According to ML-HSE06 + spin-orbit coupling, Cd0.3125Hg0.6875Te/MgTe0.875S0.125 (substrate: CdTe(001)) (remark: this method failed a lab check) has a valence band offset E_v(Hg0.6875Cd0.3125Te) − E_v(MgS0.125Te0.875) of 0.9 eV.
At the ML-HSE06 + spin-orbit coupling level, In0.4375Ga0.5625As0.5Sb0.5/Hg0.625Mg0.375Se0.75Te0.25 (substrate: In0.3125Al0.6875Sb(001)) (remark: this method failed a lab check) shows a valence band offset E_v(In0.4375Ga0.5625As0.5Sb0.5) − E_v(Hg0.625Mg0.375Se0.75Te0.25) of 0.7 eV.
According to ML-HSE06 + spin-orbit coupling, AlAs0.0625P0.9375/Al0.3125Ga0.6875As0.8125Sb0.1875 on Hg0.1875Cd0.8125S(001) (remark: this method failed a lab check) has a valence band offset E_v(AlAs0.0625P0.9375) − E_v(Al0.3125Ga0.6875As0.8125Sb0.1875) of -0.8 eV.
According to ML-HSE06 + spin-orbit coupling, Ga0.125In0.875As/AlSb0.25As0.75 (substrate: In0.5625Al0.4375P(001)) (remark: this method failed a lab check) has a valence band offset E_v(In0.875Ga0.125As) − E_v(AlAs0.75Sb0.25) of 0.4 eV.
At the ML-HSE06 + spin-orbit coupling level, Al0.625In0.375P/In0.75Al0.1875Ga0.0625As (substrate: GaAs(001)) (remark: this method failed a lab check) shows a valence band offset E_v(In0.375Al0.625P) − E_v(In0.75Al0.1875Ga0.0625As) of -0.9 eV.
According to ML-HSE06 + spin-orbit coupling, Si0.6875Ge0.1875Sn0.125/Si (substrate: Si0.625Ge0.375(001)) (remark: this method failed a lab check) has a valence band offset E_v(Si0.6875Ge0.1875Sn0.125) − E_v(Si) of 0.5 eV.
According to ML-HSE06 + spin-orbit coupling, Ga0.9375In0.0625As/AlP0.3125As0.6875 (substrate: Si0.1875Ge0.8125(001)) (remark: this method failed a lab check) has a valence band offset E_v(In0.0625Ga0.9375As) − E_v(AlAs0.6875P0.3125) of 0.7 eV.
At the ML-HSE06 + spin-orbit coupling level, AlP/Al0.8125Ga0.1875As0.25P0.75 on AlP(001) (remark: this method failed a lab check) shows a valence band offset E_v(AlP) − E_v(Al0.8125Ga0.1875As0.25P0.75) of -0.3 eV.
At the ML-HSE06 + spin-orbit coupling level, Ge0.90625Si0.09375/GaSb0.25As0.75 (substrate: Al0.9375Ga0.0625As(110)) (remark: this method failed a lab check) shows a valence band offset E_v(Si0.09375Ge0.90625) − E_v(GaAs0.75Sb0.25) of 0.2 eV.
According to ML-HSE06 + spin-orbit coupling, InAs/Al0.25In0.75P (substrate: InP(001)) (remark: this method failed a lab check) has a valence band offset E_v(InAs) − E_v(In0.75Al0.25P) of 0.6 eV.
According to ML-HSE06 + spin-orbit coupling, Ga0.625In0.375Sb/AlSb (substrate: GaAs(001)) (remark: this method failed a lab check) has a valence band offset E_v(In0.375Ga0.625Sb) − E_v(AlSb) of 0.6 eV.
According to ML-HSE06 + spin-orbit coupling, AlAs/In0.375Al0.5625Ga0.0625As on InP(001) (remark: this method failed a lab check) has a valence band offset E_v(AlAs) − E_v(In0.375Al0.5625Ga0.0625As) of -0.1 eV.
At the ML-HSE06 + spin-orbit coupling level, In0.125Al0.375Ga0.5As0.1875Sb0.8125/Ga0.3125In0.6875Sb (substrate: GaSb(110)) (remark: this method failed a lab check) shows a valence band offset E_v(In0.125Al0.375Ga0.5As0.1875Sb0.8125) − E_v(In0.6875Ga0.3125Sb) of -0.5 eV.
At the ML-HSE06 + spin-orbit coupling level, Ga0.9375Al0.0625As/GaSb0.3125P0.6875 (substrate: GaSb(001)) (remark: this method failed a lab check) shows a valence band offset E_v(Al0.0625Ga0.9375As) − E_v(GaP0.6875Sb0.3125) of -0.1 eV.
According to ML-HSE06 + spin-orbit coupling, GaP0.5625Sb0.4375/AlAs0.5625Sb0.4375 on InAs(110) (remark: this method failed a lab check) has a valence band offset E_v(GaP0.5625Sb0.4375) − E_v(AlAs0.5625Sb0.4375) of 0.4 eV.
According to ML-HSE06 + spin-orbit coupling, Al0.0625Ga0.9375As0.5Sb0.5/In0.875Ga0.125P on In0.875Ga0.125P(110) (remark: this method failed a lab check) has a valence band offset E_v(Al0.0625Ga0.9375As0.5Sb0.5) − E_v(In0.875Ga0.125P) of 0.8 eV.
At the ML-HSE06 + spin-orbit coupling level, Hg0.1875Mg0.8125Se0.5625Te0.4375/Hg0.125Zn0.625Cd0.25S0.1875Te0.8125 (substrate: Zn0.75Mg0.25Te(110)) (remark: this method failed a lab check) shows a valence band offset E_v(Hg0.1875Mg0.8125Se0.5625Te0.4375) − E_v(Hg0.125Zn0.625Cd0.25S0.1875Te0.8125) of -0.7 eV.
According to ML-HSE06 + spin-orbit coupling, AlAs/Al0.875In0.125As (substrate: InP(001)) (remark: this method failed a lab check) has a valence band offset E_v(AlAs) − E_v(In0.125Al0.875As) of 0.0 eV.
According to ML-HSE06 + spin-orbit coupling, In0.125Ga0.875As0.1875Sb0.8125/In0.75Al0.25As0.875Sb0.125 (substrate: InAs(001)) (remark: this method failed a lab check) has a valence band offset E_v(In0.125Ga0.875As0.1875Sb0.8125) − E_v(In0.75Al0.25As0.875Sb0.125) of 0.5 eV.
At the ML-HSE06 + spin-orbit coupling level, Al0.125Ga0.875As/InP on InP(001) (remark: this method failed a lab check) shows a valence band offset E_v(Al0.125Ga0.875As) − E_v(InP) of 0.5 eV.
At the ML-HSE06 + spin-orbit coupling level, Cd0.8125Zn0.1875Se/InP0.25Sb0.75 (substrate: In0.375Ga0.625As(001)) (remark: this method failed a lab check) shows a valence band offset E_v(Zn0.1875Cd0.8125Se) − E_v(InSb0.75P0.25) of -1.6 eV.
According to ML-HSE06 + spin-orbit coupling, In0.5625Ga0.4375As0.0625Sb0.9375/GaP0.3125As0.6875 (substrate: In0.375Al0.625As(001)) (remark: this method failed a lab check) has a valence band offset E_v(In0.5625Ga0.4375As0.0625Sb0.9375) − E_v(GaAs0.6875P0.3125) of 1.0 eV.
At the ML-HSE06 + spin-orbit coupling level, GaAs/AlP0.8125As0.1875 (substrate: Al0.375Ga0.625P(001)) (remark: this method failed a lab check) shows a valence band offset E_v(GaAs) − E_v(AlAs0.1875P0.8125) of 1.2 eV.
At the ML-HSE06 + spin-orbit coupling level, Ge0.46875Si0.53125/GaP0.125As0.875 (substrate: InP(001)) (remark: this method failed a lab check) shows a valence band offset E_v(Si0.53125Ge0.46875) − E_v(GaAs0.875P0.125) of 0.2 eV.